Surrogate-model predictions

{"compound": "ZrW2 (100) [Fd-3m] grown on Si (100) [Fd-3m]", "method": "ML-estimated r²SCAN+rVV10", "remark": "this method failed a lab check: work of separation", "work of separation [J/m²]": 4.57}
{"compound": "Fe (110) in contact with Mo2N (101)", "method": "ML-estimated r²SCAN+rVV10", "remark": "this method has passed no lab check, and failed one on pairs that react", "work of separation [J/m²]": 3.93}
{"compound": "Hf (10-11) [P63/mmc] grown on Cu3NbS4 (110) [P-43m]", "method": "ML-estimated r²SCAN+rVV10", "remark": "this method failed a lab check: work of separation", "work of separation [J/m²]": 2.49}
{"compound": "MoSi2 (110) [I4/mmm] grown on Nd2O2Se (0001) [P-3m1]", "method": "ML-estimated r²SCAN+rVV10", "remark": "this method failed a lab check: work of separation", "work of separation [J/m²]": 1.22}